Predictions of a model fitted to DFT for possibly hypothetical materials

When a film of fcc platinum (111) on cubic Nb3Pt (110) is calculated with ML-r2SCAN+rVV10 (remark: this method failed a lab check), the separation work is 5.73 J/m².

When a film of cubic Cu3VS4 (110) on orthorhombic AuSn4 (010) is calculated with ML-r2SCAN+rVV10 (remark: this method failed a lab check), the separation work is 0.80 J/m².

When a film of cubic ZrMo2 (111) on trigonal silica (01-11) is calculated with ML-r2SCAN+rVV10 (remark: this method failed a lab check), the separation work is 2.76 J/m².

We ran ML-r2SCAN+rVV10 on a film of silica (001) (I-42d) on cubic cesium fluoride (110) (remark: this method failed a lab check) and found that its separation work is 1.21 J/m².

When Pnma GeS(100) on R3m InGaZnO4(11-20) is calculated with ML-r2SCAN+rVV10 (remark: this method failed a lab check), the separation work is 0.76 J/m².

When a film of cubic tantalum carbide (100) on orthorhombic V3B4 (001) is calculated with ML-r2SCAN+rVV10 (remark: this method failed a lab check), the separation work is 4.35 J/m².

We ran ML-r2SCAN+rVV10 on a film of orthorhombic Ti3B4 (001) on tetragonal InGaSb2 (100) [zincblende (110)] (remark: this method failed a lab check) and found that its separation work is 2.03 J/m².

We ran ML-r2SCAN+rVV10 on P63/mmc Re(10-11) on Fm-3m Cu(110), fit 4 (remark: this method failed a lab check) and found that its separation work is 4.20 J/m².

We ran ML-r2SCAN+rVV10 on Fm-3m ScSe(100) on Imma MgB7(011) (remark: this method failed a lab check) and found that its separation work is 1.93 J/m².

We ran ML-r2SCAN+rVV10 on P21/m Nb2Se3(10-1) on Fd-3m Ge(111) (remark: this method failed a lab check) and found that its separation work is 0.83 J/m².

When a film of tetragonal CoPt (100) on hexagonal tungsten mononitride (10-10) is calculated with ML-r2SCAN+rVV10 (remark: this method failed a lab check), the separation work is 2.63 J/m².

We ran ML-r2SCAN+rVV10 on a film of rhombohedral RbHoS2 (0001) on tetragonal dihafnium silicide (101) (remark: this method failed a lab check) and found that its separation work is 0.31 J/m².

We ran ML-r2SCAN+rVV10 on P6/mmm ZrB2(10-11) on F-43m BeS(110) (remark: this method failed a lab check) and found that its separation work is 1.15 J/m².

We ran ML-r2SCAN+rVV10 on Pnma TlAgTe(001) on R-3m RbYS2(0001) (remark: this method failed a lab check) and found that its separation work is 0.42 J/m².

We ran ML-r2SCAN+rVV10 on a film of anti-bixbyite magnesium phosphide (100) on tetragonal PZT 50/50 (110) [perovskite (100)] (remark: this method failed a lab check) and found that its separation work is 1.38 J/m².

We ran ML-r2SCAN+rVV10 on a film of orthorhombic scandium monosilicide (111) on tetragonal copper cadmium tin sulfide (103) (remark: this method failed a lab check) and found that its separation work is 1.59 J/m².

When Pmmn Cu3Sn(100) on Fm-3m Na2Te(111) is calculated with ML-r2SCAN+rVV10 (remark: this method failed a lab check), the separation work is 0.43 J/m².

We ran ML-r2SCAN+rVV10 on a film of cubic SnF3 (100) on cubic barium stannate (100) (remark: this method failed a lab check) and found that its separation work is 1.08 J/m².

We ran ML-r2SCAN+rVV10 on a film of orthorhombic TcP3 (100) on hexagonal molybdenum diselenide (0001) (remark: this method failed a lab check) and found that its separation work is 0.44 J/m².

When P-3m1 CaMg2As2(0001) on C2/c Nb2O5(100) is calculated with ML-r2SCAN+rVV10 (remark: this method failed a lab check), the separation work is 0.94 J/m².

We ran ML-r2SCAN+rVV10 on a film of cubic cobalt aluminate (110) on cubic rubidium iodide (110) (remark: this method failed a lab check) and found that its separation work is 0.57 J/m².

When a film of tetragonal TiAlN2 (001) [rock salt (100)] on rhombohedral Ba3As2O8 (0001), coincidence cell 2 is calculated with ML-r2SCAN+rVV10 (remark: this method failed a lab check), the separation work is 0.70 J/m².

We ran ML-r2SCAN+rVV10 on a film of tetragonal titanium aluminide (110) on monoclinic boron carbide (010) (remark: this method failed a lab check) and found that its separation work is 3.79 J/m².

We ran ML-r2SCAN+rVV10 on a film of hexagonal ruthenium (10-10) on pyrochlore lanthanum zirconate (110) (remark: this method failed a lab check) and found that its separation work is 1.18 J/m².

We ran ML-r2SCAN+rVV10 on a film of tetragonal barium orthostannate (001) on CsCl-type NdCd (100) (remark: this method failed a lab check) and found that its separation work is 1.36 J/m².

When a film of cubic barium fluoride (111) on trigonal germanium dioxide (10-11) is calculated with ML-r2SCAN+rVV10 (remark: this method failed a lab check), the separation work is 0.93 J/m².

When a film of C40 tantalum digermanide (10-10) on cubic boron arsenide (110) is calculated with ML-r2SCAN+rVV10 (remark: this method failed a lab check), the separation work is 1.98 J/m².

When I4/mmm TiAl3(001) on R-3 CaPdF6(01-12) is calculated with ML-r2SCAN+rVV10 (remark: this method failed a lab check), the separation work is 5.96 J/m².

We ran ML-r2SCAN+rVV10 on a film of C15 NdPt2 (111) on bcc niobium (100) (remark: this method failed a lab check) and found that its separation work is 3.58 J/m².

When a film of cubic vanadium nitride (100) on orthorhombic ScAlN2 (110) [wurtzite (10-10)] is calculated with ML-r2SCAN+rVV10 (remark: this method failed a lab check), the separation work is 1.63 J/m².

When P63/mmc Nb2GaC(0001) on F-43m ZnTe(110) is calculated with ML-r2SCAN+rVV10 (remark: this method failed a lab check), the separation work is 2.26 J/m².

We ran ML-r2SCAN+rVV10 on a film of cubic strontium titanate (100) on orthorhombic bismuth indate (110) (remark: this method failed a lab check) and found that its separation work is 1.38 J/m².